{"formula": "glassy Si20.6Y11.9Ta2.4O65.1", "xc": "ML-DFT-r2SCAN", "remark": "a learned potential made the glass", "formation energy [eV/atom]": -3.2}
{"formula": "glassy Y18.1Ga13.5Si3.5Ti3.5O61.4", "xc": "ML-DFT-r2SCAN", "remark": "a learned potential made the glass", "formation energy [eV/atom]": -3.1}
{"formula": "non-crystalline Si0.91Ta0.09OxNy (N/(N+O) = 0.05)", "xc": "ML-DFT-r2SCAN", "remark": "a learned potential made the glass", "formation energy [eV/atom]": -2.8}
{"formula": "glassy Si25.9Ta4.9Sc2O67.2", "xc": "ML-DFT-r2SCAN", "remark": "a learned potential made the glass", "formation energy [eV/atom]": -3.0}
{"formula": "glassy germanium-tellurium-sulfur (4 at.% Ge, 14 at.% Te and 82 at.% S)", "xc": "ML-r2SCAN+D3", "remark": "a learned potential made the glass", "formation energy [eV/atom]": 0.0}
{"formula": "amorphous Si82Al10Y8 oxide", "xc": "ML-DFT-r2SCAN", "remark": "a learned potential made the glass", "formation energy [eV/atom]": -3.0}
{"formula": "glassy germanium-arsenic-sulfur (28 at.% Ge, 14 at.% As and 58 at.% S)", "xc": "ML-r2SCAN+D3", "remark": "a learned potential made the glass", "formation energy [eV/atom]": -0.2}
{"formula": "glassy arsenic-tellurium-selenium (78 at.% As, 13 at.% Te and 9 at.% Se)", "xc": "ML-r2SCAN+D3", "remark": "a learned potential made the glass", "formation energy [eV/atom]": 0.1}
{"formula": "glassy germanium-silicon-arsenic-tellurium-selenium (11 at.% Ge, 8 at.% Si, 19 at.% As, 16 at.% Te and 46 at.% Se)", "xc": "ML-r2SCAN+D3", "remark": "a learned potential made the glass", "formation energy [eV/atom]": -0.1}
{"formula": "amorphous Si75Ta13Al12 oxide", "xc": "ML-DFT-r2SCAN", "remark": "a learned potential made the glass", "formation energy [eV/atom]": -2.9}
{"formula": "amorphous Sb8Te92", "xc": "ML-r2SCAN+D3", "remark": "a learned potential made the glass", "formation energy [eV/atom]": 0.1}
{"formula": "glassy germanium-antimony-tellurium-selenium (21 at.% Ge, 18 at.% Sb, 19 at.% Te and 42 at.% Se)", "xc": "ML-r2SCAN+D3", "remark": "a learned potential made the glass", "formation energy [eV/atom]": -0.1}
{"formula": "glassy Si21.7Ta7.8Al4.4O59.5N6.6", "xc": "ML-DFT-r2SCAN", "remark": "a learned potential made the glass", "formation energy [eV/atom]": -2.7}
{"formula": "glassy silicon-arsenic-selenium (19 at.% Si, 27 at.% As and 54 at.% Se)", "xc": "ML-r2SCAN+D3", "remark": "a learned potential made the glass", "formation energy [eV/atom]": -0.2}
{"formula": "glassy gallium-silicon-selenium (22 at.% Ga, 9 at.% Si and 69 at.% Se)", "xc": "ML-r2SCAN+D3", "remark": "a learned potential made the glass", "formation energy [eV/atom]": -0.4}
{"formula": "amorphous Ga17Si15S68", "xc": "ML-r2SCAN+D3", "remark": "a learned potential made the glass", "formation energy [eV/atom]": -0.5}
{"formula": "amorphous As39La34Sc27 oxynitride with 31% N", "xc": "ML-DFT-r2SCAN", "remark": "a learned potential made the glass", "formation energy [eV/atom]": -2.4}
{"formula": "glassy Si20.5La10.1Y5.4O64.1", "xc": "ML-DFT-r2SCAN", "remark": "a learned potential made the glass", "formation energy [eV/atom]": -3.3}
{"formula": "amorphous Ge22Mg10S68", "xc": "ML-r2SCAN+D3", "remark": "a learned potential made the glass", "formation energy [eV/atom]": -0.4}
{"formula": "glassy germanium-tellurium-sulfur (16 at.% Ge, 64 at.% Te and 20 at.% S)", "xc": "ML-r2SCAN+D3", "remark": "a learned potential made the glass", "formation energy [eV/atom]": 0.0}
{"formula": "glassy arsenic-antimony-tellurium-sulfur (2 at.% As, 18 at.% Sb, 67 at.% Te and 13 at.% S)", "xc": "ML-r2SCAN+D3", "remark": "a learned potential made the glass", "formation energy [eV/atom]": 0.0}
{"formula": "glassy Sr22.4Ge18.4O59.2", "xc": "ML-DFT-r2SCAN", "remark": "a learned potential made the glass", "formation energy [eV/atom]": -2.7}
{"formula": "glassy gallium-antimony-tellurium (16 at.% Ga, 6 at.% Sb and 78 at.% Te)", "xc": "ML-r2SCAN+D3", "remark": "a learned potential made the glass", "formation energy [eV/atom]": -0.1}
{"formula": "glassy gallium-arsenic-selenium-sulfur (13 at.% Ga, 27 at.% As, 23 at.% Se and 37 at.% S)", "xc": "ML-r2SCAN+D3", "remark": "a learned potential made the glass", "formation energy [eV/atom]": -0.2}